Neural-network predictions for known or invented materials (not first-principles results).

Within ML-DFT (r2SCAN), a crystalline Hf3YC4 electrode on a-ZrO2, with 2 interfacial O atoms per nm² (remark: a learned potential made the glass) is found to have a work of separation with slabs frozen at the interface geometry of 4.58 J/m2.

Within ML-DFT (r2SCAN), a crystalline V3Pb electrode on a-Al2O3 (remark: a learned potential made the glass) is found to have a work of separation with slabs frozen at the interface geometry of 1.62 J/m2.

Within ML-DFT (r2SCAN), a SbNi electrode on a-Al2O3 (remark: a learned potential made the glass) is found to have a work of separation with slabs frozen at the interface geometry of 0.14 J/m2.

a crystalline NbMo electrode on a-Al2O3 was studied in ML-DFT (r2SCAN) (remark: a learned potential made the glass), where its work of separation with slabs frozen at the interface geometry equals 2.48 J/m2.

Within ML-DFT (r2SCAN), an Al3Tc electrode on a-ZrO2 (remark: a learned potential made the glass) is found to have a work of separation with slabs frozen at the interface geometry of 2.04 J/m2.

Within ML-DFT (r2SCAN), a Pt3Ag electrode on a-Al2O3 (remark: a learned potential made the glass) is found to have a work of separation with slabs frozen at the interface geometry of 1.04 J/m2.

Within ML-DFT (r2SCAN), an Al3Pt electrode on a-HfO2, with 7 interfacial O atoms per nm² (remark: a learned potential made the glass) is found to have a work of separation with slabs frozen at the interface geometry of 3.38 J/m2.

a Co3Mo electrode on a-SiO2 was studied in ML-DFT (r2SCAN) (remark: a learned potential made the glass), where its work of separation with slabs frozen at the interface geometry equals 1.10 J/m2.

a Ru3Rh electrode on a-SiO2 was studied in ML-DFT (r2SCAN) (remark: a learned potential made the glass), where its work of separation with slabs frozen at the interface geometry equals 0.79 J/m2.

Within ML-DFT (r2SCAN), a crystalline Mo3Ti electrode on a-Al2O3 (remark: a learned potential made the glass) is found to have a work of separation with slabs frozen at the interface geometry of 2.72 J/m2.

a crystalline Hf3VN4 electrode on a-HfO2 was studied in ML-DFT (r2SCAN) (remark: a learned potential made the glass), where its work of separation with slabs frozen at the interface geometry equals 2.47 J/m2.

Rh3La on amorphous Al2O3 with 4.5 O/nm² between them was studied in ML-DFT (r2SCAN) (remark: a learned potential made the glass), where its work of separation with slabs frozen at the interface geometry equals 2.71 J/m2.

Within ML-DFT (r2SCAN), Mn3Al on amorphous ZrO2 (remark: a learned potential made the glass) is found to have a work of separation with slabs frozen at the interface geometry of 2.34 J/m2.

Within ML-DFT (r2SCAN), largely disordered BeTa on amorphous HfSiO4 (remark: a learned potential made the glass) is found to have a work of separation with slabs frozen at the interface geometry of 2.87 J/m2.

Within ML-DFT (r2SCAN), a crystalline AlHf electrode on a-HfO2, with 2 interfacial O atoms per nm² (remark: a learned potential made the glass) is found to have a work of separation with slabs frozen at the interface geometry of 3.27 J/m2.

a Cr3Al electrode on a-Al2O3 was studied in ML-DFT (r2SCAN) (remark: a learned potential made the glass), where its work of separation with slabs frozen at the interface geometry equals 1.73 J/m2.

Within ML-DFT (r2SCAN), a Pb3Be electrode on a-HfO2 (remark: a learned potential made the glass) is found to have a work of separation with slabs frozen at the interface geometry of 0.98 J/m2.

Within ML-DFT (r2SCAN), a BaV electrode on a-Al2O3 (remark: a learned potential made the glass) is found to have a work of separation with slabs frozen at the interface geometry of 2.27 J/m2.

a MoTa electrode on a-ZrO2 was studied in ML-DFT (r2SCAN) (remark: a learned potential made the glass), where its work of separation with slabs frozen at the interface geometry equals 3.28 J/m2.

Within ML-DFT (r2SCAN), Mn3Ti on amorphous HfSiO4 (remark: a learned potential made the glass) is found to have a work of separation with slabs frozen at the interface geometry of 2.28 J/m2.

Within ML-DFT (r2SCAN), a crystalline Zr3TaC4 electrode on a-Al2O3 (remark: a learned potential made the glass) is found to have a work of separation with slabs frozen at the interface geometry of 1.37 J/m2.

Within ML-DFT (r2SCAN), a crystalline TiVN2 electrode on a-Al2O3 (remark: a learned potential made the glass) is found to have a work of separation with slabs frozen at the interface geometry of 1.15 J/m2.

Within ML-DFT (r2SCAN), a largely disordered Tl3Ni electrode on a-HfSiO4 (remark: a learned potential made the glass) is found to have a work of separation with slabs frozen at the interface geometry of 0.32 J/m2.

Within ML-DFT (r2SCAN), a Cd3Si electrode on a-HfO2, with 4.5 interfacial O atoms per nm² (remark: a learned potential made the glass) is found to have a work of separation with slabs frozen at the interface geometry of 2.91 J/m2.